Surrogate-model predictions

diamond cubic Si [Fd-3m], Ag on Si's site next to interstitial N | ML-estimated HSE06 (remark: shallow levels aren't counted) | ε(+1/0) − E_V 0.21 eV
rutile TiO2, nearest-neighbor pair of Se at an O site and substitutional Fe on the Ti sublattice | ML-estimated HSE06 (remark: shallow levels aren't counted) | position of the -1/-2 level above the VBM 3.05 eV
bixbyite Sc2O3, nearest-neighbour pair of one Mn atom in place of a host Sc atom and the Li interstitial | estimated HSE06 (remark: shallow levels aren't counted) | +3/+2 ionization level above the VBM 0.54 eV
HfZrO4 [Pc], Lu_Hf-Sr_Hf pair, an ordered alloy | ML-predicted HSE06 (remark: shallow levels aren't counted) | position of the -1/-3 level above the VBM 1.44 eV
molybdenite (MoS2) [P63/mmc], nearest-neighbor pair of substitutional La on the Mo sublattice and substitutional B on the Mo sublattice | ML-estimated HSE06 (remark: shallow levels aren't counted) | -2/-3 level, VBM-referenced 1.24 eV
beta-Ga2O3, S on O's site next to interstitial O | ML-predicted HSE06 (remark: shallow levels aren't counted) | thermodynamic 0/-2 level above the valence band 3.34 eV
bulk 2H-WSe2, As on W's site next to a vacancy of W | estimated HSE06 (remark: shallow levels aren't counted) | thermodynamic charge transition level (0/-1) from the valence band 0.39 eV
rutile GeO2, Ni interstitial beside Y at a Ge site | ML-estimated HSE06 (remark: shallow levels aren't counted) | +2/+1 level relative to the VBM 0.04 eV
SiGe, ordered as zinc blende (the real alloy is random), B atom occupying a Ge site paired with Zn at a Si site | ML-predicted HSE06 (remark: shallow levels aren't counted) | transition level above valence band (0/-1) 0.05 eV
4H-SiC [P63mc], 1NN complex of one F atom in an interstitial position with an interstitial N atom | estimated HSE06 (remark: shallow levels aren't counted) | ε(0/-1) referenced to the valence band edge 2.01 eV
monoclinic ZrO2 [P21/c], La substituting for Zr with interstitial Fe as its nearest neighbour | ML-HSE06 (remark: shallow levels aren't counted) | +3/+2 level relative to the VBM 0.35 eV
bulk 2H-WS2, nearest-neighbor pair of Si substituting for W and Mo substituting for W | surrogate HSE06 (remark: shallow levels aren't counted) | (-1/-2) level measured from the valence band maximum 0.79 eV
beta-Si3N4 [P63/m], Re_Si substitutional defect immediately neighbouring Sb at a site normally held by Si | ML-predicted HSE06 (remark: shallow levels aren't counted) | ε(0/-1) referenced to the valence band edge 3.41 eV
ZnTe [F-43m], complex of S replacing a Te atom and a Cl_i interstitial | estimated HSE06 (remark: shallow levels aren't counted) | energy of the +1/-1 transition above the valence band top 0.59 eV
bulk hexagonal BN, Zr substituting for B immediately neighbouring the V_B defect | surrogate HSE06 (remark: shallow levels aren't counted) | ε(0/-1) above the valence band maximum 2.98 eV
C [Fd-3m], chromium atom at an interstitial site beside nitrogen replacing a carbon atom | estimated HSE06 (remark: shallow levels aren't counted) | position of the 0/-1 level above the VBM 4.7 eV
Si2N2O [Cmc21], F_O-Be_i pair | estimated HSE06 (remark: shallow levels aren't counted) | thermodynamic charge transition level (+1/-1) from the valence band 4.99 eV
bixbyite In2O3, Be on In's site next to Si on In's site | ML-estimated HSE06 (remark: shallow levels aren't counted) | ε(+2/+1) above the valence band maximum 0.89 eV
zinc-blende GaAs, nearest-neighbor pair of substitutional bromine on the arsenic sublattice and an arsenic atom occupying a gallium site | estimated HSE06 (remark: shallow levels aren't counted) | E(+2/0) − E_VBM 0.96 eV
monoclinic HfO2, Be atom occupying a Hf site next to an extra, interstitial N atom | surrogate HSE06 (remark: shallow levels aren't counted) | (0/-1) level measured from the valence band maximum 2.88 eV
wurtzite GaN [P63mc], nearest-neighbour pair of substitutional Be on the Ga site and one Sr atom in place of a host Ga atom | surrogate HSE06 (remark: shallow levels aren't counted) | ε(-1/-2) above the valence band maximum 1.58 eV
sapphire (Al2O3), substitutional Ag on the Al site and the Zn_Al substitutional defect side by side | ML-HSE06 (remark: shallow levels aren't counted) | -2/-3 charge-state transition energy above the VBM 2.9 eV
InGaZnO4 [P2/m], nearest-neighbor pair of a Na_i interstitial and interstitial fluorine, an ordered alloy | ML-predicted HSE06 (remark: shallow levels aren't counted) | location of ε(+1/0) above the valence band edge 0.59 eV
HfSiO4 [I41/amd], F on the O sublattice immediately neighbouring Br occupying one O site | surrogate HSE06 (remark: shallow levels aren't counted) | transition level above valence band (+3/+2) 0 eV